Machine-learning estimates for possibly hypothetical materials (not first-principles results):

At the ML-DFT-r2SCAN level, In3ON (Fddd, #70) shows a modulus of rigidity (G) of 31 GPa.